Compound, Space group, System, Theory, Remark, Result
"β-(In0.25Ga0.75)2O3/β-Al0.25In0.25Ga1.5O3, pseudomorphic on β-Al0.75Ga1.25O3(010)", -, -, an ML model of a dielectric-dependent hybrid+SOC, this method failed a lab check, conduction-band edge of β-Al0.25In0.25Ga1.5O3 above that of β-In0.5Ga1.5O3 0.53 eV
C9H9ClTb2O2, P-1, -, ML-r²SCAN+rVV10, -, K_0 27.0 GPa
Be2B2O5, R-3, oxygen-site sulfur (S_O), "an ML model of the study of a defect (r²SCAN, against HSE06's band edges)", further charges may be stable, "E_form (mid-gap Fermi level, growth conditions favoring the defect) 2.09 eV"
NdY3Bi8Cl4O16, P4/mmm, -, ML-r²SCAN, -, static dielectric constant ε_0 31.4
Be5PoTe4, R3m, Po vacancy, ML-HSE06, further charges may be stable, acceptor level (0/−1) above E_v 1.55 eV
Ir3In3As4, Im-3m, -, ML-r²SCAN+rVV10, -, shear modulus 70 GPa
FeRuIrAl, F-43m, (3 3 1) surface, ML-RPBE, -, RPBE-calculated adsorption energy E_ads for CO -1.90 eV
K2LiSbCl6, P2_1/c, (1 1 -3) surface, ML-r²SCAN, -, surface formation energy 0.17 J m-2
amorphous Ta0.9Sc0.1O2.4 on SiGe, -, -, ML-r²SCAN with hybrid band edges, a learned potential made the glass; this method failed a lab check, conduction-band edge of Ta0.9Sc0.1O2.4 above that of SiGe 1.04 eV
Mg2Pd3Pt, Cmmm, (1 1 0) surface, ML-r²SCAN, -, energy of fluorine adsorption with the regularized-restored SCAN (r²SCAN) functional -1.33 eV
CsBaCaH3S, I4mm, "neutral Ba vacancy, Ba-rich", ML-r²SCAN+rVV10, -, defect formation enthalpy ΔH_f 5.56 eV
amorphous As32Sb6S62 (at.%), -, -, ML-r²SCAN with HSE06's shift, a learned potential made the glass; this method failed a lab check, estimated Tauc bandgap E_g 2.05 eV
La2CoRuO8, P-1, (0 1 0) surface, ML-RPBE, -, RPBE-calculated adsorption energy E_ads for CO -0.41 eV
amorphous Ti81Ca10Fe9 oxide, -, -, ML-r²SCAN, a learned potential made the glass, ε_s 28.2
Sc4U2Se3, P-62m, -, ML-PBEsol+SOC, -, electrical resistivity at 300 K 139 μΩ cm
K4Li2Lu2ScNiSb5, Pm, -, ML-r²SCAN+rVV10, -, E_f -0.81 eV/atom
ZnSc2O4 spinel, -, "(1 0 0) surface, from the bulk band edges", ML-r²SCAN, -, ionisation energy 5.94 eV
single-layer MoTe2 on a Ga(010) electrode, -, -, ML-r²SCAN+rVV10 with HSE06 band edges, this method failed a lab check, n-type Schottky barrier height 0.55 eV
Rb2NiAs2, Cmcm, -, ML-r²SCAN and r²SCAN+rVV10, -, electronic dielectric constant 7.50
YGa on SiGe(110), -, -, ML-r²SCAN, -, interfacial energy -0.12 J m-2
amorphous La0.7B0.3O0.91N0.39 on InSb, -, -, ML-r²SCAN with hybrid band edges, a learned potential made the glass; this method failed a lab check, conduction-band edge of La0.7B0.3O0.91N0.39 above that of InSb 2.75 eV
ScFeB6O12, P63/m, (10-10) surface, ML-r²SCAN+rVV10, -, surface formation energy 0.71 J m-2
amorphous Ga47Ge9Te44 (at.%), -, -, an ML model of a learned potential, -, dens. 5.06 g cm⁻³
PtSnSe4, C2/m, Al on Pt's site, ML-HSE06, further charges may be stable, acceptor level (0/−1) above E_v 0.06 eV
C8H4K2O4, P2_1/c, -, ML-PBEsol+U, -, electronic dielectric constant 2.81
BaP8, P-1, phosphorus-site silicon (Si_P), ML-DD-RSH-CAM, further charges may be stable, acceptor level (0/−1) above E_v 0.44 eV
"PbTiO3/SrZr0.75Ti0.25O3, pseudomorphic on LaScO3(001)", -, -, an ML model of a dielectric-dependent hybrid+SOC, this method failed a lab check, conduction-band edge of SrZr0.75Ti0.25O3 above that of PbTiO3 1.04 eV
"PbSn0.25Ti0.75O3/KTa0.75Nb0.25O3, pseudomorphic on SrHfO3(001)", -, -, an ML model of a dielectric-dependent hybrid+SOC, this method failed a lab check, conduction-band edge of KTa0.75Nb0.25O3 above that of PbSn0.25Ti0.75O3 0.08 eV
Sb2O5, Cm, -, ML-r²SCANh, without LO-TO splitting, ω_max(Γ) 889 cm^-1
Fe6SnRh, P222, -, ML-r²SCAN, -, plasma frequency 4.48 eV
K2Li14Zr3O14, Immm, (0 0 1) surface, ML-r²SCAN, -, ionisation energy 3.45 eV
Na2ScAlH8, R-3, -, ML-r²SCAN, -, shear modulus 22.1 GPa